Properties predicted by machine learning for materials that may not exist.

Al(001)/fluorite-structured NiSi₂(111) / ML-r2SCAN+rVV10 (remark: this method failed a lab check) / ideal work of separation: 2.00 J m-2